Rough figures, taken from calculations and perturbed at random.

We consider vacancy-assisted diffusion of substitutional Ge on Si sites in Si (elemental silicon) (q=0), for which the approximate DFT-HSE06 3D migration barrier is 0.97 eV.
In this work, the relative energy (As site in bulk-like Al<sub>0.25</sub>Ga<sub>0.75</sub>As vs. main interface site) for substitutional Se on the As site at the Al<sub>0.25</sub>Ga<sub>0.75</sub>As/GaAs(001) interface (1.56·10¹⁴ at./cm²) at the approximate DFT-r2SCAN level is about -0.01 eV.
With approximate DFT-HSE06, the binding energy of the complex (positive if bound) for (Mg<sub>Si</sub>–Sc<sub>Si</sub>)<sup>0</sup> from Mg<sub>Si</sub><sup>0</sup> + Sc<sub>Si</sub><sup>0</sup> for a defect pair of a substitutional Sc impurity at the Si site and a substitutional Mg impurity at the Si site (Sc<sub>Si</sub>–Mg<sub>Si</sub>) in 4H-carborundum is about 0.19 eV.
Using approximate HSE06 with spin–orbit coupling, we find that the segregation energy with respect to a bulk site for substitutional As on Ge site 4, coordinated by 1 Ti, 1 Ge and 3 Si, in atomic layer 3 of the Si<sub>0.5</sub>Ge<sub>0.5</sub>/amorphous Ti<sub>0.33</sub>(Si,Ge)0.67 interface (sample 4) is about -0.47 eV.
Question: For Bi_As or Bi_P at the In<sub>0.5</sub>Al<sub>0.5</sub>As/InP(001) interface (0.72·10¹⁴ at./cm²), what is the change in band lineup (In<sub>0.5</sub>Al<sub>0.5</sub>As minus InP) in approximate DFT-r2SCAN? Answer: 0.0 eV.
The approximate DFT-r2SCAN prediction for the upper bound for the barrier height of long-range 3-D migration of interstitial Ti (Ti<sub>i</sub>) diffusion in 4H-carborundum (q=+2, unpaired electrons: 2) is about 3.54 eV.
At the approximate DFT-r2SCAN level, the 3D migration barrier for interstitial S (S<sub>i</sub>) diffusion in GaP (gallium(III) phosphide) (q=0) is about 0.65 eV.
Estimated binding energy of the complex (positive if bound) for neutral defects for a defect pair of a H interstitial and a substitutional F impurity at the O site (H<sub>i</sub>–F<sub>O</sub>) in alpha-quartz silicon dioxide (P3<sub>2</sub>21) (remark: the host may rearrange around F_O(0)) (approximate DFT-HSE06): about 4.31 eV.
The approximate DFT-HSE06 value of the binding energy of the complex (positive if bound) for neutral defects for a defect pair of a substitutional Sn impurity at the Ga site and a substitutional Mn impurity at the Ga site (Sn<sub>Ga</sub>–Mn<sub>Ga</sub>) in GaN (gallium(III) nitride) is about 2.30 eV.
For the metastable (6-/5-) CTL above the VBM of an oxygen–hafnium divacancy (v<sub>O</sub>–v<sub>Hf</sub>) in ferroelectric orthorhombic hafnium dioxide (remark: v_Hf–v_O(-6) may not be converged), approximate DFT-HSE06 yields about 5.8 eV.
Approximate DFT-r2SCAN | interstitial Cu (Cu<sub>i</sub>) diffusion in α-quartz germanium oxide (q=+2, unpaired electrons: 1) | migration barrier along [0 0 1] | about 0.12 eV
Using approximate PBE0, we find that the acceptor ionization energy (1-/0) for N on O's site in MgO (Fm-3m) is 2.78 eV.
Within approximate DFT-HSE06, the binding energy of the complex (positive if bound) for neutral defects for a defect pair of a substitutional O impurity at the As site and a substitutional Be impurity at the Al site (O<sub>As</sub>–Be<sub>Al</sub>) in AlAs (aluminium arsenide) comes to 2.05 eV.
Property: conduction band offset ΔE<sub>c</sub> (positive if lower in Ba<sub>0.5</sub>Sr<sub>0.5</sub>Ti<sub>0.5</sub>Ge<sub>0.5</sub>O<sub>3</sub>); system: Ba0.5Sr0.5Ti0.5Ge0.5O3/K0.5Ag0.5TaO3 on SrTiO3(001) (remark: this method failed a lab check: barrier for electrons); approximate dielectric-dependent hybrid with spin–orbit coupling value: about -0.94 eV.
With approximate DFT-r2SCAN, the segregation energy relative to bulk silicon for Sn replacing Ge or Si at the interface between Ge and the Si(001) substrate (0.84·10¹⁴ at./cm²) is about -0.02 eV.
The energy of the highest saddle point for an impurity jump that approximate DFT-HSE06 assigns to vacancy-assisted diffusion of substitutional P on N sites in hexagonal boron nitride (q=+1) is about 4.9 eV.
Entry for Ga on Al's site next to Zn on Al's site in α-Al2O3 (R-3c): approximate PBE0 (0/1+) CTL above the VBM = 1.46 eV.
If approximate DFT-HSE06 is used for Si on In's site next to Te on As's site in CuAu-I ordered InGaAs2 (P-4m2, an ordered alloy), the resulting binding energy of the complex (positive if bound) for E<sub>F</sub> = E<sub>v</sub> + E<sub>g</sub>/2 is about -0.4 eV.
